Estimates, from a fitted model

For each compound: ML-estimated Debye θ [K]; ML-estimated bulk modulus [GPa]
CdReS | 239, 104
LaNi2P1.9Ge0.1 | 420, 111
NdGa3 | 280, 70
Cl2Pd5Y | 235, 88
ErZn3B | 346, 98
Ag3Ca2SbO6 | 301, 101
AgYO2 | 304, 116
Zn3Sb2Ru2 | 289, 117
CaRu2In2 | 238, 97
Eu0.15Ba0.85TiO3 | 432, 129
LaSb12Rh4 | 263, 96
TbGeFe2 | 342, 118
Cl4CrCuKSe | 199, 23.9
Nb0.72Mn2.28 | 410, 144
SrP2Ir2 | 268, 120
TaCu (P4/mmm) | 299, 181
Zn0.5Mg0.5Te | 207, 43.3
CePtAs3 | 264, 111
LaSb2Pd | 232, 77
Ir0.58Rh0.3312Co0.0288Se2 | 237, 112
Sc0.7Mg0.3AuGa | 265, 107
PSbO | 253, 24.0
BaBiSO | 190, 45.1
Cr3Ge6.8Ga0.2 | 426, 112
PrZr3Al3CuRh9 | 326, 175
Tb3NbO7 | 437, 137
Hf0.74Ta0.26 | 152, 109
Eu0.03Ca2.97IrC3N3 | 337, 71
ErTlCu4 | 271, 106
TlCo0.8Ni1.2Se2 | 178, 46.4
K0.95Ni1.86Se1.7S0.3 | 213, 38.9
Pb0.71In0.29 (P6_3/mmc) | 99.6, 38.1